BiTe3 (Cmcm), (010)-oriented surface
functional: an ML model of the study of adsorption in HSE06 (starting from r2SCAN's structures)
HSE06-calculated fluorine adsorption energy ΔE_F: 0.95 eV